Rough figures, taken from calculations and perturbed at random

Compound & Space group & Case & Functional & Remark & Result \\
\hline
GaN & - & arsenic–lithium complex (As$_{N}$–Li$_{Ga}$) & approximate HSE & As_N–Li_Ga can rearrange into a lower defect & E$_{bind}$ for E$_{F}$ at the CBM (positive means attraction) 0.38 eV \\
hexagonal La$_{2}$O$_{3}$ & P-3m1 & fluorine–vacancy complex (F$_{O}$–V$_{La}$) & approximate HSE & F_O–v_La can rearrange into a lower defect & E$_{bind}$ for (F$_{O}$–V$_{La}$)$^{-4}$ from F$_{O}^{-1}$ + V$_{La}^{-3}$ (positive means attraction) 0.52 eV \\
o-HfO$_{2}$ & Pca2$_{1}$ & magnesium–zirconium complex (Mg$_{Hf}$–Zr$_{Hf}$) & approximate HSE & - & transition level (0/−2) above E$_{v}$ 0.99 eV \\
diamond (C) & - & arsenic–sulfur complex (As$_{C}$–S$_{C}$) & approximate HSE & As_C–S_C(+3) may not be converged & E$_{bind}$ for (As$_{C}$–S$_{C}$)$^{+3}$ from As$_{C}^{+1}$ + S$_{C}^{+2}$ (positive means attraction) -3.62 eV \\
AlN & - & calcium–zirconium complex (Ca$_{Al}$–Zr$_{Al}$) & approximate HSE & - & E$_{bind}$ for (Ca$_{Al}$–Zr$_{Al}$)$^{-1}$ from Ca$_{Al}^{-1}$ + Zr$_{Al}^{0}$ (positive means attraction) -0.31 eV \\
Sc$_{2}$O$_{3}$ & Ia-3 & vacancy-mediated iron diffusion on the scandium sublattice, bixbyite, -3 charge state, unpaired electrons: 5 & approximate r²SCAN & - & three-dimensional migration energy 2.8 eV \\
CuAu-I ordered InGaAs2 & P-4m2 & Sn on In's site next to a vacancy of As, an ordered alloy & approximate HSE & - & transition level (+2/0) above E$_{v}$ 0.68 eV \\
monoclinic ZrO$_{2}$ & - & fluorine–fluorine complex (F$_{O}$–F$_{i}$) & approximate HSE & F_O–F_i(+2) can rearrange into a lower defect; F_O–F_i can rearrange into a lower defect & double donor level (+2/+1) above E$_{v}$ 0.97 eV \\
zircon-type HfSiO$_{4}$ & - & vacancy–vacancy complex (V$_{O}$–V$_{O}$) & approximate HSE & - & double donor level (+2/+1) above E$_{v}$ 3.11 eV \\
Al$_{2}$O$_{3}$ & R-3c & interstitial helium (He$_{i}$) diffusion, corundum, neutral & approximate HSE & - & three-dimensional migration energy 2.2 eV \\
Si & - & phosphorus–phosphorus complex (P$_{Si}$–P$_{Si}$) & approximate HSE & - & double donor level (+2/+1) above E$_{v}$ 0.64 eV \\
rutile GeO2 & P42/mnm & vacancy of O next to a vacancy of O & approximate HSE & - & E$_{bind}$ for (V$_{O}$–V$_{O}$)$^{+1}$ from V$_{O}^{0}$ + V$_{O}^{+1}$ (positive means attraction) 1.64 eV \\